- amorphous Si0.67Al0.24Ti0.09OxNy (N/(N+O) = 0.36): an ML model of a learned potential mass density (ρ) 2.8 g/cm³